Estimated by a model fitted to DFT

| formula | method | remark | ideal work of separation [J/m^2] |
|---|---|---|---|
| P42/mbc SeO2(100) on P-3m1 SnS2(0001) | ML-r2SCAN+rVV10 | - | 0.2 |
| Cmcm YGe(001) on Pnma BiF3(010) | ML-r2SCAN+rVV10 | this method failed a lab check: work of separation | 1.7 |
| Fm-3m VN(100) on Pm-3m AuZn(100) | ML-r2SCAN+rVV10 | - | 1.5 |
| Ga(010) on Ti2N(110) (anti-rutile structure) | ML-r2SCAN+rVV10 | this method has passed no lab check, and failed one on pairs that react | 3.3 |
| P-421c Pd4S(100) on P63mc InN(10-10) | ML-r2SCAN+rVV10 | this method failed a lab check: work of separation | 2.4 |
| TbHg(100) on top of gold(111) | ML-r2SCAN+rVV10 | - | 3.2 |
| niobium(100) on top of palladium diantimonide (100) | ML-r2SCAN+rVV10 | - | 2.9 |
| hafnium monosilicide (001) on top of NdCd(100) | ML-r2SCAN+rVV10 | - | 2.5 |
| NbIr3(100) on top of TbMg(110) | ML-r2SCAN+rVV10 | - | 4.3 |
| YPt3(110) on top of SrHg(110) | ML-r2SCAN+rVV10 | - | 3.5 |
| Ru5Si3(100) on top of In4Sn3O12(001) | ML-r2SCAN+rVV10 | this method failed a lab check: work of separation | 2.6 |
| R-3c LaCuO3(10-14) on F-43m ZnS(110) | ML-r2SCAN+rVV10 | this method failed a lab check: work of separation | 1.2 |